formula  method  remark  E [GPa]
melt-quenched amorphous Hf38B62 (at.%, 2.895 g/cc)  ML-r2SCAN+rVV10  a learned potential made the glass  336
melt-quenched amorphous Ge31As46Se23 (at.%)  ML-r2SCAN+rVV10  a learned potential made the glass  34.5
melt-quenched amorphous SnO2–Ga2O3–In2O3 (62.1 mol% SnO2, 29 mol% Ga2O3, 9 mol% In2O3)  ML-r2SCAN+rVV10  a learned potential made the glass  127
melt-quenched amorphous Si0.53Mg0.47O1.27N0.17  ML-r2SCAN+rVV10  a learned potential made the glass  110